| Crystal | Space group | Case | Method | Result |
|---|---|---|---|---|
| CeMnCo<sub>4</sub> | F-43m, No. 216 | - | ML-DFT-r2SCAN | Ranganathan–Ostoja-Starzewski anisotropy index 2.5 |
| Mg<sub>2</sub>Au<sub>3</sub>Rh | P4/mmm, No. 123 | - | ML-DFT-r2SCAN | elastic constant C<sub>13</sub> 110 GPa |
| Na<sub>2</sub>AuBi | Cmcm, No. 63 | - | ML-DFT-r2SCAN | hole density-of-states effective mass 0.9 m_0 |
| LiMg<sub>7</sub>V<sub>16</sub>B<sub>40</sub>F<sub>4</sub> | C2/m, No. 12 | - | ML-DFT-r2SCAN | magnetic moment per atom 0.00 Bohr magnetons per atom |
| Na<sub>5</sub>CuO<sub>2</sub>Te | P-31c, No. 163 | temp. 300 K | ML-DFT-r2SCAN | κ<sub>ph</sub> with boundary scattering for 100 nm grains 1.5 W/(m·K) |
| Nd2NbTe4PSe2 | Amm2 | - | ML-r2SCAN+rVV10 | ħω_p,min 0.4 eV |
| Na5Li3Cl8 | R-3m | - | ML-DFT-r2SCAN | cohesive energy E<sub>c</sub> 3.3 eV atom⁻¹ |
| SrV<sub>2</sub>N | C222<sub>1</sub>, No. 20 | - | ML-DFT-r2SCAN | magnetic moment per atom 0.00 Bohr magnetons per atom |
| Ca<sub>3</sub>La<sub>3</sub>(AlO<sub>3</sub>)<sub>5</sub> | P6<sub>3</sub>mc, No. 186 | - | ML-DFT-r2SCAN | transverse wave speed c<sub>T</sub> 4.0 km/s |
| Sr2RhFe3Sn4 | P-4m2 | - | ML-DFT-r2SCAN | ρ 6.8 g cm⁻³ |
| Ca8NiPd2 | C2/m | - | ML-DFT-r2SCAN | absorption cross section per particle volume (C<sub>abs</sub>/V) for a small sphere immersed in water, 400 to 700 nm 47 μm²/μm³ |
| Mg4Te3 | I-43d | - | ML-r2SCAN+rVV10 | absorptive part of the interband relative permittivity at 0.5 eV 18 |
| BaAlZn | C2/m, No. 12 | - | ML-DFT-r2SCAN | real part of the dielectric constant at a wavelength of 633 nm 1 |
| Al<sub>2</sub>PdSb<sub>2</sub> | C2/m, No. 12 | - | ML-r2SCAN+rVV10 | reflectance at 550 nm 54 % |
| TiFeCo<sub>2</sub>B | P4/mmm, No. 123 | - | ML-DFT-r2SCAN | reflectance at 450 nm 57 % |
| HgMnO3 | C2/c | - | ML-DFT-r2SCAN | ΔE to next CB 0.3 eV |
| HfTi<sub>3</sub>Rh<sub>2</sub> | P4mm, No. 99 | - | ML-DFT-r2SCAN | absorptive part of the interband relative permittivity at 1.25 eV 34 |
| Ca5Pd2Ge | I4/mcm | - | ML-DFT-r2SCAN | hydrostatic bulk modulus 41 GPa |
| Mg<sub>3</sub>IrCu<sub>2</sub> | P-3m1, No. 164 | - | ML-DFT-r2SCAN | electronic density of states at the Fermi level N(E<sub>F</sub>) 0.33 per eV per atom |
| Ca6Si2Al | Immm | - | ML-DFT-r2SCAN | ħω_p,min 1.2 eV |
| Sc<sub>5</sub>Pt<sub>3</sub> | P6<sub>3</sub>/mcm, No. 193 | - | ML-DFT-r2SCAN | unscreened Drude ħω_p 2.4 eV |
| Bi<sub>2</sub>CdGeO<sub>6</sub> | Pbcn, No. 60 | temp. 300 K | ML-DFT-r2SCAN | κ<sub>ph</sub> with boundary scattering for 100 nm grains 1.0 W/(m·K) |
| Ti12Zn2Co5Pt5 | I4mm | - | ML-DFT-r2SCAN | lowest bulk plasmon energy 14 eV |
| SrZnOSe | Cmc2<sub>1</sub>, No. 36 | - | ML-DFT-r2SCAN | sub-bandgap reflectance 0.13 |
| La<sub>2</sub>ZnSnS<sub>5</sub> | P4<sub>2</sub>/mnm, No. 136 | - | ML-r2SCAN+rVV10 | VB1–VB2 splitting 0.02 eV |
| La14Ti21Zn28Ni3Ir9 | Imm2 | - | ML-DFT-r2SCAN | cohesive energy E<sub>c</sub> 4.1 eV atom⁻¹ |
| Zr<sub>2</sub>Ni<sub>3</sub>B<sub>6</sub> | Cmmm, No. 65 | - | ML-DFT-r2SCAN | electronic density of states at the Fermi level N(E<sub>F</sub>) 0.39 per eV per atom |
| Si<sub>3</sub>Sb<sub>4</sub> | P-43m, No. 215 | temp. 300 K | ML-DFT-r2SCAN | median heat-carrier speed 2.0 km/s |
| Sr<sub>2</sub>N<sub>4</sub>InSb<sub>3</sub> | P-4m2, No. 115 | - | ML-DFT-r2SCAN | minimum unscreened plasma energy over polarizations 0.6 eV |
| RbBCl4 | P-421c | - | ML-DFT-HSE06 | estimated direct band gap 7.3 eV |
| Sc<sub>2</sub>Co<sub>3</sub>CuAs<sub>4</sub> | P-4m2, No. 115 | - | ML-DFT-r2SCAN | absorptive part of the interband relative permittivity at 1.5 eV 19 |
| NiB<sub>3</sub> | I4/mmm, No. 139 | - | ML-DFT-r2SCAN | absorptive part of the interband relative permittivity at 1.5 eV 21 |